- Cs2KFe(CO)6 (space group P2_1/c): ML-r²SCAN bulk over shear modulus 2.9
- Co18SiNi6Ge3B8 (space group Immm): ML-r²SCAN interband ε2 (0.75 eV) 48
- Al2Ti4N3 (space group P-3m1): ML-r²SCAN bulk over shear modulus 1.5
- Rb2CsF3 (space group Immm): ML-r2SCAN + SOC conduction spin splitting coefficient α 0.000 eV Å
- YNi2Pt (space group Cmcm): ML-r²SCAN elastic constant (C33) 228 GPa
- cubic ThN(100)/tetragonal BaO2(001): ML-r2SCAN+rVV10 shortest distance across 2.1 Å
- CaFe3PS2O14 (space group I-42m): ML-r2SCAN+U estimated gap slope with log volume -1.0 eV
- MgIn2Cl2F2 (space group C2/m): ML-r2SCAN+rVV10 shifted to the HSE06 gap refractive index at 589 nm 2.3
- MnP-structured IrSi(011)–Pt(001) interface: ML-r2SCAN+rVV10 (remark: this method failed a lab check) contact angle 50 degrees
- MoNi6Cu (space group P4/mmm): ML-r²SCAN interband ε2 (5 eV) 6.4
- SrYFeO4 (space group I4mm): ML-r2SCAN+U elastic constant (C44) 77 GPa
- LiPt4InBi3 (space group P-6m2): ML-r²SCAN lowest plasmon 13 eV
- Sc3TiSn4Pd4Ru4 (space group F-43m): ML-r²SCAN colour CIELAB (L*) 75
- Ti5TeAs4Au11 (space group Pmn2_1): ML-r2SCAN+rVV10 reflectance (450 nm) 51 %
- KRbSiSeS2 (space group C2/m): ML-r2SCAN+rVV10 volume 29 Å³ per atom